Estimates, from a fitted model

# ML-estimated average volume per atom [Å³]; ML-estimated shear modulus [GPa]
TbP3H5NO10 = 11.05 21.9
Hg3Rh7O15 = 11.90 43.9
Tm3Fe3SiGa2 = 17.51 56
TiCaH4O2F6 = 10.72 19.0
Y6SrH6N4 (C2/c) = 13.78 68
Au9Mn3Nd2P7 = 17.97 33.9
Nb6BaK2Cl18 = 24.3 13.1
ZrSb2O7 = 12.21 93
K2V2CdCl2O6 = 18.33 16.1
AgK5As2 (P6_3/mmc) = 33.5 8.9
Sm3ErP3Pt4 = 19.41 45.4
SrPbLaTaO6 = 14.97 56
CdH2C6SO4 = 12.08 11.7
Tm2K2B2TeO10 = 12.83 49.3
Cs2Y2ZnS5 (Pnma) = 27.6 21.9
H3Sn2I = 23.9 6.5
Te2AlI = 35.7 8.4
Mn2BHO4 = 9.95 40.8
SrYb0.05Er0.015F2 = 16.43 33.0
AlFeCaO4 = 12.09 60
GeSbS2Br (C2/m) = 26.6 12.4
W3CsI7Br3 = 35.7 7.5
Bi3Ca2KO10 = 14.86 48.8
Fe0.8PAs0.2O4 = 11.98 47.8
Ba3B0.3Y0.7AsO3 = 23.7 30.5
MnCs3Se6 (P6_322) = 36.1 7.1
Cu4Na2O15V4 = 12.21 32.8
Ca4Ge7Ir8 = 17.50 68
C7H9InCl2N = 12.33 4.48
Pb6LaIO7 = 21.4 18.7
SbH3CS3F6 = 15.27 5.3
SbSe2NF6 (C2/m) = 17.88 8.1